# Properties predicted by machine learning for real and hypothetical materials (not first-principles results)

P21/m ZrS3(001) on P42/mnm ZnF2(100) by ML-r2SCAN+rVV10 (remark: this method failed a lab check) => work of separation 0.22 J m⁻²
WSi2(001)/cubic CdS(110) stack, coincidence cell 3 by ML-r2SCAN+rVV10 (remark: this method failed a lab check) => work of separation 1.19 J m⁻²
ZrS(001)/BaAg5(10-10) stack by ML-r2SCAN+rVV10 (remark: this method failed a lab check) => work of separation 0.92 J m⁻²
GaAs(110)/Cu(111) stack by ML-r2SCAN+rVV10 (remark: this method failed a lab check) => work of separation 1.80 J m⁻²
TaS2(0001)/InSb(110) stack by ML-r2SCAN+rVV10 (remark: this method failed a lab check) => work of separation 0.40 J m⁻²
Pt(100)/rhombohedral InSe(0001) stack, coincidence cell 2 by ML-r2SCAN+rVV10 (remark: this method failed a lab check) => work of separation 1.22 J m⁻²
ZnSnP2(101)/Sb(0001) stack by ML-r2SCAN+rVV10 (remark: this method failed a lab check) => work of separation 0.55 J m⁻²
ScPtSb(110)/rhombohedral Ga2O3(01-12) stack, coincidence cell 2 by ML-r2SCAN+rVV10 (remark: this method failed a lab check) => work of separation 1.55 J m⁻²
I4/mcm Ba3SiO5(110) on Fm-3m LiBr(100) by ML-r2SCAN+rVV10 (remark: this method failed a lab check) => work of separation 0.84 J m⁻²
Cr2AlC(0001)/PbZrO3(011) stack by ML-r2SCAN+rVV10 (remark: this method failed a lab check) => work of separation 2.19 J m⁻²
RuAl(110)/Co2FeAl(110) stack by ML-r2SCAN+rVV10 (remark: this method failed a lab check) => work of separation 5.21 J m⁻²
RuAl(110)/Sb2Se3(100) stack by ML-r2SCAN+rVV10 (remark: this method failed a lab check) => work of separation 1.98 J m⁻²